Estimates, from a fitted model

ML-estimated atomic volume Ω [BaAlGeF] = 23.0 Å³
ML-estimated atomic volume Ω [GeN5Ta11O3] = 12.09 Å³
ML-estimated atomic volume Ω [K3Te2Sb] = 40.0 Å³
ML-estimated atomic volume Ω [Rb2SeOF4] = 18.97 Å³
ML-estimated atomic volume Ω [Li2Mo0.01Ir0.99O3] = 9.23 Å³
ML-estimated atomic volume Ω [InI4H2C6O4N2] = 19.31 Å³
ML-estimated atomic volume Ω [Ca4RhS12Cl12F15] = 21.8 Å³
ML-estimated atomic volume Ω [Cs2ZnMoI6] = 41.9 Å³
ML-estimated atomic volume Ω [BiSeCl] = 26.7 Å³
ML-estimated atomic volume Ω [rhombohedral Sr3HRuO6 (R-3c)] = 13.49 Å³
ML-estimated atomic volume Ω [BaAg2SiSe4] = 25.6 Å³
ML-estimated atomic volume Ω [Nb2In] = 18.44 Å³
ML-estimated atomic volume Ω [Rh0.2La0.8SeO4F] = 14.30 Å³
ML-estimated atomic volume Ω [Ni3ZnO6] = 9.93 Å³
ML-estimated atomic volume Ω [Mo0.75W0.25C] = 10.31 Å³
ML-estimated atomic volume Ω [H9CuSC5NO2] = 10.01 Å³